# Output of a DFT surrogate (not simulated directly)

According to ML-r²SCAN, C16H14CdN2O6 (space group C2/c) has a r2SCAN band gap before spin-orbit correction of 2.87 eV. At the ML-r²SCAN level, In2 O6 Sn1 Zn1 (space group Ibca) shows a predicted slope of the minimum direct gap vs. ln(V/V0) of -3.84 eV. According to ML-r²SCAN, B1 Nb1 W2 (space group Pmmn) has a 400–700 nm absorption cross section per volume of a sphere in water in the small-particle limit of 10.0 μm²/μm³. According to ML-r²SCAN, Ca2Cu4ZnSn (space group R-3m) has a 400–700 nm absorption cross section per volume of a sphere in water in the small-particle limit of 26.6 μm²/μm³. At the ML-r²SCAN+SOC level, KRbCa2FeH8 (space group P4) shows a r²SCAN bandgap including SOC of 1.65 eV. According to ML-r²SCAN, Ag1 Pt12 Rh5 (space group C2/m) has a C66 of 106.3 GPa. At the ML-r²SCAN+rVV10 with HSE06 band edges level, Bi2Se3(0001) contacted by Yb(111) (remark: this method failed a lab check) shows a p-type barrier height of 0.89 eV. According to ML-r²SCAN and r²SCAN+rVV10, O1 Sb2 Sr3 (space group Pbam) has an ε_ionic of 6.9. According to ML-r²SCAN, Nd2 O7 Ti2(111) (space group C2/m) (from the bulk band edges) (remark: 4f levels left out) has an E_vac − E_CBM of 1.82 eV. According to ML-HSE, GeNb2Se6 (space group Cc) has a predicted E_gap with SO coupling of 0.62 eV. At the ML-r²SCAN level, Co4 Mg1 Mn1 (space group F-43m) shows a reflectivity at 633 nm of 63.5 %. At the ML-r²SCAN level, Mo2 N2 Ti1 (space group C2/c) shows a C12 of 181 GPa. According to ML-r²SCAN, Ir1 La3 Sb4 Sr2 (space group P-4m2) has a reflectivity at the bottom of the spectral dip of 33.7 %. According to ML-HSE, YCo2InO6 (space group R3) has a predicted direct gap Eg^dir of 3.60 eV. At the ML-r²SCAN level, C2 Mg2 Nb1 Zr3 (space group P3m1) shows a reflectivity at 633 nm of 48.5 %. At the ML-r²SCAN level, Ge1 Mg4 Zn2 (space group R-3m) shows a −ε1/ε2 at 633 nm of 0.62. According to ML-r²SCAN with HSE06 band edges, Cl substituting for O in ordered Mg0.125Zn0.875O (space group Cm) (remark: further charges may be stable) has a donor ionization energy (0/+1) of 0.04 eV. At the ML-r²SCAN level, Au2 Ir2 Sc3 (space group I4/mmm) shows an absolute value of the spin polarization at EF of 2.7 %. At the ML-r²SCAN+rVV10 shifted to the HSE06 gap level, C16H10CaCl2N10S2 (space group P-1) shows a direct absorption edge (α = 10 μm⁻¹) of 4.17 eV. According to ML-r²SCAN+SOC, Cs5 F4 I1 (space group C2/m) has a spin-splitting coefficient αCB of 0.0000 eV Å. At the ML-r²SCAN level, NaMg4Ga9Ir3 (space group C2/m) shows a C11 of 145 GPa. At the ML-r²SCAN level, Ag9 Au15 Ba1 Ga1 Rh1 Sr2 (space group P4/mmm) shows a reflectivity at 450 nm of 55.4 %. According to ML-r²SCAN, Mg6 S5 Te1 (space group C2/m) has a polaronic hole mass of 1.30 m0. According to ML-r²SCAN+rVV10, F-43m TiPtGe(100) on Pm-3m BaSnO3(100) has a shortest interatomic distance across the interface of 1.90 Å. At the ML-r²SCAN level, Ba1 Mn1 S5 Y2 (space group I4/mcm) shows a predicted direct gap Eg^dir of 1.56 eV. At the ML-r²SCAN+rVV10 with HSE06 band edges level, Imm2 SrSi6N8(010) on I4mm Pb2ZrTiO6(110) [perovskite (100)] shows a band offset CBM(SrSi6N8) − CBM(Pb2ZrTiO6) of 2.01 eV. At the ML-r²SCAN+rVV10 level, a film of CaCd2As2(0001) on Ge(100), coincidence cell 2 shows a shortest interatomic distance across the interface of 2.55 Å. At the ML-r²SCAN level, Ir1 Ni2 Sb6 (space group P21/c) shows an interband imaginary permittivity ε″ at 3 eV of 23.4. At the ML-r²SCAN level, Ca4 Ge2 Mn3 Pd5 Rh18 (space group Amm2) shows a colour parameter L* of 83.6. According to ML-r²SCAN, Bi2 Na1 O6 Ru1 (space group R3) has a separation between the lowest conduction band and the next one of the same spin of 0.11 eV. At the ML-r²SCAN+rVV10 level, Cl5 Ge3 I3 Pb7 S9 (space group C2) shows a K of 25 GPa. According to ML-r²SCAN, Fe3 Pd1 Pt1 Ru3 (space group R-3m) has a lowest-energy plasmon of 12.1 eV.